| Formula | Space group | Method | Result |
|---|---|---|---|
| Sc12SiBi3 | Imma, orthorhombic | ML-DFT (r2SCAN) | ωp 1.81 eV |
| Sc4Ti9Al3Cu3 | P6/mmm, hexagonal | ML-DFT (r2SCAN) | ωp 1.84 eV |
| Hf5ZnSb3 | P6_3/mcm, hexagonal | ML-r2SCAN+rVV10 | ωp 2.74 eV |
| MoCrS | P2_1/c, monoclinic | ML-DFT (r2SCAN) | ωp 2.12 eV |
| Li2Pd2Al | R-3m, rhombohedral | ML-DFT (r2SCAN) | ωp 6.59 eV |
| HfTiGe2Sb2 | P4mm, tetragonal | ML-DFT (r2SCAN) | ωp 4.22 eV |
| MgZr6In | Amm2, orthorhombic | ML-DFT (r2SCAN) | ωp 2.22 eV |
| NbCuZn2 | Pnma | ML-DFT (r2SCAN) | ωp 2.76 eV |
| SrAu5 | P6/mmm | ML-DFT (r2SCAN) | ωp 5.99 eV |
| La6CrS5 | P4mm, tetragonal | ML-DFT (r2SCAN) | r2SCAN plasma frequency 2.61 eV |
| BaLa4TiAlCu | Pmmm, orthorhombic | ML-DFT (r2SCAN) | ωp 2.22 eV |
| IrCuPd4 | P4/mmm, tetragonal | ML-DFT (r2SCAN) | ωp 5.72 eV |
| Y2RhSn | P4/mmm, tetragonal | ML-DFT (r2SCAN) | ωp 4.46 eV |
| Ca6Co4CuIr3 | I4mm | ML-DFT (r2SCAN) | ωp 2.17 eV |
| BaPdAuSc2 | C2/m, monoclinic | ML-r2SCAN+rVV10 | ωp 2.20 eV |
| HgGeTe | R-3m, rhombohedral | ML-r2SCAN+rVV10 | ωp 2.76 eV |
| Ca2Mg6ZnAg6Pb | P6_3/mmc, hexagonal | ML-DFT (r2SCAN) | ωp 4.33 eV |
| Y2ErSn9 | P4/mmm, tetragonal | ML-DFT (r2SCAN) | ωp 6.19 eV |
| Sr2SGeSi2 | Fmmm | ML-DFT (r2SCAN) | ωp 3.31 eV |
| YbMnTe4 | Cmmm, orthorhombic | ML-DFT (r2SCAN) | ωp 3.18 eV |
| Sc2Ta3Nb9Ru3 | P-4n2, tetragonal | ML-DFT (r2SCAN) | ωp 3.13 eV |
| Sb3AsTe6 | P2_1/m, monoclinic | ML-r2SCAN+rVV10 | ωp 1.12 eV |
| La5Sn2Si2 | Cmce, orthorhombic | ML-DFT (r2SCAN) | ωp 1.42 eV |
| LaRhAl4 | Cmcm, orthorhombic | ML-DFT (r2SCAN) | ωp 4.26 eV |